formula & space group & system & functional & remark & result \\
\hline
SrV$_{4}$Te$_{4}$Se$_{7}$ & I4/mcm, tetragonal & (100) surface plane & ML-r2SCAN+rVV10 & - & work function φ 5.1 eV \\
β-AlIn0.5Ga0.5O3/β-Al0.5In0.25Ga1.25O3 on β-Ga2O3(001) & - & - & an ML model of a dielectric-dependent hybrid + spin-orbit coupling & this method failed a lab check & electron barrier from the first layer into the second layer 0.1 eV \\
CdAs$_{2}$ & I4$_{1}$22, tetragonal & $\mathrm{C_{As}}$ center & ML-r2SCAN+rVV10 with HSE06 band edges & further charges may be stable & (-1/0) defect level above the top of the valence band 0.2 eV \\
C$_{7}$H$_{10}$ClGe & Pmn2$_{1}$, orthorhombic & - & ML-r2SCAN+rVV10 & - & average electron effective mass 3 m_e \\
Mo$_{5}$NiP$_{2}$ & Ima2, orthorhombic & (010) surface plane & ML-r2SCAN+rVV10 & - & surface energy σ 2.6 J/m2 \\
AmCr2NdO8 & Cm & - & ML-r2SCAN+U & 4f levels left out & predicted energy band gap 0.2 eV \\
non-crystalline Si$_{22.1}$La$_{11.2}$Zn$_{2.9}$O$_{63.8}$ & - & - & ML-r2SCAN+rVV10 & a learned potential made the glass & density 4.0 g cm⁻³ \\
GaN(000$\bar{1}$) covered by ScRe$_{2}$ & - & - & ML-r2SCAN with HSE06 band edges & this method failed a lab check & electron injection barrier 0.1 eV \\
3C-SiC(001) covered by Re & - & - & ML-DFT-r2SCAN & - & γ$_{int}$ 2.2 J/m2 \\
ScIrGe & Pnma, orthorhombic & (101) surface plane & an ML model of the study of adsorption in HSE06 (starting from r2SCAN+rVV10's structures) & - & O adsorption energy (HSE06) -1.4 eV \\
InAsSb (Sb content 50%)/In$_{0.4375}$Al$_{0.1875}$Ga$_{0.375}$As$_{0.4375}$Sb$_{0.5625}$ interface, coherently strained to (001)-oriented In$_{0.25}$Al$_{0.75}$Sb & - & - & ML-HSE06 + spin-orbit coupling & this method failed a lab check & hole barrier from the first layer into the second layer 0.0 eV \\
3C-SiC(110) covered by Ti$_{2}$N & - & - & ML-r2SCAN with HSE06 band edges & this method failed a lab check & electron injection barrier 0.5 eV \\